Estimates, from a fitted model

# ML-estimated total thermal conductivity [W/(m K)]; ML-estimated highest phonon frequency [wavenumbers]; ML-estimated Debye temperature θ_D [kelvin]
CdPbS2: 0.99 248 203
NdAgTi<sub>2</sub>O<sub>6</sub>: 1.46 805 466
Nd<sub>2</sub>Si<sub>4</sub>O<sub>11</sub>: 2.25 1094 479
CsLiBr2: 0.60 221 158
Cmmm SrCa<sub>3</sub>Se<sub>4</sub>: 5.3 216 302
YbMg2As2: 3.57 272 309
LiSnSe<sub>2</sub>: 7.6 255 218
Fe<sub>2</sub>O<sub>0.75</sub>Te<sub>2.25</sub>: 3.97 451 214
Ta<sub>4</sub>GeTe<sub>4</sub>: 1.55 245 174
Sr<sub>0.0035</sub>Ca<sub>1.008</sub>Mg<sub>0.984</sub>Mn<sub>0.003</sub>Fe<sub>0.0015</sub>C<sub>2</sub>O<sub>6</sub>: 5.6 1476 579
Mn<sub>2</sub>Nb<sub>2</sub>PdS<sub>10</sub>: 5.1 449 276
CaZnGe: 3.16 242 338
Li0.74Ge0.26: 19.1 431 425
rubidium neodymium niobium chloride (Rb2NdNb6Cl18): 1.17 399 203
P4<sub>2</sub>/mnm CsRb<sub>0.4</sub>Ag<sub>4.6</sub>Te<sub>3</sub>: 0.226 168 133
Zr2CoP: 15.1 360 413